Estimates for ideal, clean interfaces

| formula | method | remark | interface separation energy [J/m²] |
|---|---|---|---|
| Ta3Al2C(100) grown on TlAlF4(001) | ML-r2SCAN+rVV10 | this method failed a lab check: work of separation | 1.01 |